Estimated by a model fitted to DFT

- 3C-SiC, Li substituting Si and migrating via a Si vacancy, q = +1: ML-HSE06 kinetic barrier to long-range diffusion 5.05 eV
- alpha-quartz SiO2 (P3221), complex of a Ga_O substitution and a Se_O substitution: surrogate HSE06 charge-neutral pair binding energy 1.04 eV
- GaN (P63mc), interstitially diffusing Mn with charge +3, wurtzite: surrogate HSE06 kinetic barrier to long-range diffusion 1.37 eV
- monoclinic HfO2, interstitial Al atoms with charge +1: ML-HSE06 hopping barrier for long-range diffusion 2.53 eV
- YF3 (Pnma), interstitial Fe atoms with charge +2, orthorhombic: ML-estimated HSE06 long-range migration barrier 1.51 eV
- zircon-type HfSiO4, W substituting for Si next to Y substituting for Si: ML-estimated HSE06 binding energy (positive if they attract) (W_Si(+2) + Y_Si(0) → W_Si–Y_Si(+2)) 0.22 eV
- silicon, Bi_Si-F_Si complex: surrogate HSE06 binding energy (positive if they attract) (Fermi level at the conduction band's bottom) 1.9 eV
- InGaZnO4 (P2/m), As_O-Zr_In pair, an ordered alloy: ML-predicted HSE06 Fermi-level-dependent binding energy at the valence band's top -1.33 eV
- BN (F-43m), Al on B's site next to S on N's site: ML-estimated HSE06 binding energy (positive if they attract) (Fermi level at the valence band's top) -0.63 eV
- beta-Si3N4, La_Si-V_N complex: surrogate HSE06 (remark: shallow levels aren't counted) position of the -1/-2 level above the VBM 3.96 eV
- Hf0.5Zr0.5O2 in hafnia's polar orthorhombic form, with Hf and Zr in alternate (001) planes, nearest-neighbor pair of P at a Zr site and a Ba_Zr substitution: estimated HSE06 binding energy (positive if they attract) (Fermi level at mid-gap) 1.25 eV
- rutile TiO2, 1NN complex of C substituting for O with Ga at a site normally held by Ti: ML-estimated HSE06 binding energy (positive if they attract) (between neutral defects) 2.75 eV